ZrCo5B2 in Immm, #71 by ML-r2SCAN → resistivity ρ at 300 K 27.8 μΩ cm
ThCuAu8 in Pmm2, #25 by ML-r2SCAN → resistivity ρ at 300 K 24.6 μΩ cm